# Values estimated by a neural network

ML-DFT-r2SCAN run on Hg2GeSiSe4 (I41/a) finished: electronic contribution to the dielectric constant from r2SCAN = 7.54
ML-DFT-r2SCAN run on Rb4LiCr3H12 (Im-3m) finished: predicted band-gap energy = 0.00 eV
ML-DFT-r2SCAN run on Ti₃Nb₅Al₃InFe₃ (No. 38), (013) surface plane finished: surface energy γ = 2.18 J/m²
ML-RPBE run on NiS (F-43m), (110) surface finished: RPBE adsorption energy of CH₃ = 0.87 eV
ML-DFT-r2SCAN run on La6YFe (P4/mmm) finished: ΔE_f = 0.11 eV atom⁻¹
ML-DFT-r2SCAN run on K₂GeS₆O₂₁ (No. 147), neutral O monovacancy, O-rich finished: formation energy E_f = 1.71 eV
an ML model of a learned potential run on amorphous Al46Sb44Y10 oxide finished: mass density = 4.12 g cm⁻³
ML-r2SCAN+rVV10 with HSE06 band edges run on AsHS₂ (No. 33), As monovacancy (remark: further charges may be stable) finished: trap level E_t − E_v (-1/0) = 1.40 eV
an ML model of the study of a defect (r2SCAN, against HSE06's band edges) run on Hf₂ON₂ (No. 12), Tb incorporated on the Hf sublattice (remark: further charges may be stable) finished: mid-gap defect formation energy in the most favourable chemical-potential limit = 1.67 eV
ML-DFT-r2SCAN run on Ca₆AuTe (No. 163) finished: ρ(300 K) = 55 μΩ·cm
ML-DFT-r2SCAN run on crystalline Nb₃Ta on amorphous HfSiO₄ (remark: a learned potential made the glass) finished: work of separation W_sep without relaxation = 2.30 J/m²
an ML model of the study of a defect (r2SCAN+rVV10, against HSE06's band edges) run on Ta₂O₅ (No. 12), Fe incorporated on the Ta sublattice (remark: further charges may be stable) finished: mid-gap defect formation energy in the most favourable chemical-potential limit = 1.68 eV
ML-DFT-r2SCAN run on interface between NbPt₂ and BeTe (110) finished: areal energy density of the interface = 1.18 J/m²
ML-r2SCANh run on CdTa₂O₆ (No. 146) (remark: without LO-TO splitting) finished: highest Γ-point phonon frequency = 939 cm-1
ML-DFT-r2SCAN run on Ta (Im-3m), dilute Ru solute finished: enthalpy of solution from the pure element = -1.34 eV
ML-DFT-r2SCAN run on Ca₂Ag₂Sn (No. 15), (010) surface plane finished: work function φ = 3.35 eV
ML-r2SCAN+rVV10 run on D022 NbGa₃ (112) with a cubic TlBr (100) overlayer (remark: this method failed a lab check) finished: work of interfacial separation = 0.50 J/m²
ML-r2SCAN with hybrid band edges run on amorphous B₀.₈Nb₀.₂O₁.₇/GaN interface (remark: a learned potential made the glass; this method failed a lab check) finished: conduction band discontinuity (B₀.₈Nb₀.₂O₁.₇ minus GaN) = 2.03 eV
ML-DFT-r2SCAN run on Be₃TiN₃ (No. 194) finished: shear elastic modulus = 202 GPa
ML-DFT-r2SCAN run on CsNaCaCl₄ (No. 55) finished: conduction-band effective mass = 0.48 m_e
ML-DFT-HSE06 run on Cs₂HfF₆ (No. 164) finished: high-frequency dielectric constant = 2.18
ML-DFT-r2SCAN run on BaPtRh (No. 198), (100) surface plane finished: work function φ = 2.90 eV
ML-r2SCAN+rVV10 with HSE06 band edges run on ZrC (100)/ML h-BN contact (remark: this method failed a lab check) finished: φ_Bn = 2.40 eV
ML-r2SCAN+rVV10 run on Ba₂ScGaS₅ (No. 12) (remark: without LO-TO splitting) finished: highest Γ-point phonon frequency = 405 cm-1